Surrogate-model predictions

| crystal | functional | work per unit area to separate the interface into two free surfaces [J/m²] |
|---|---|---|
| cubic VN(100)/orthorhombic PdGe(011) interface | surrogate r2SCAN+rVV10 | 1.4 |